Compound; Space group; Case; Functional; Result
AuYZn2; Cmcm, #63; -; ML-r2SCAN meta-GGA; localized surface plasmon resonance quality factor −ε1/ε2 at 633 nm 0.22
Ca2Ge2Si; C2/m, #12; -; ML-r2SCAN meta-GGA; largest principal plasma frequency 2.75 eV
Ca7Sn2TaN9; P21/m; -; ML-r2SCAN meta-GGA; universal anisotropy factor AU 0.238
Co2Ga; Pnma, #62; -; ML-r2SCAN meta-GGA; minimum plasma frequency 4.42 eV
Ca10F2N3P3; P2221, #17; -; ML-r2SCAN meta-GGA; bulk modulus divided by modulus of rigidity 1.44
ZnNiSiO4; P4122; at 300 K; ML-r²SCAN+U; frequency at which the normalised accumulated lattice thermal conductivity reaches 90% 152 cm⁻¹
Pb28H24NiN6O8; P-1; -; ML-r²SCAN+rVV10 shifted to the HSE06 gap; real part of the complex refractive index at 589 nm 3.06
IrO4W; I41md, #109; -; ML-HSE06 hybrid DFT; refractive index anisotropy (Δn) 0.166
(001) CaO3Ti surface; I4/m, #87; -; ML-r2SCAN meta-GGA; estimated Eg,surf 3.27 eV
Pu3Rb3Se8Sn; R-3m, #166; -; ML-r²SCAN+rVV10; DOS spin polarization at EF 97 %
ZnO/Al0.625Ga0.375N on GaN(0001); -; -; ML-HSE06 + SOC; estimated bandgap of ZnO 2.47 eV
MgSi2Sr; P4/mbm, #127; -; ML-r2SCAN meta-GGA; Fermi velocity vF (rms) 5.98 ×10⁵ m/s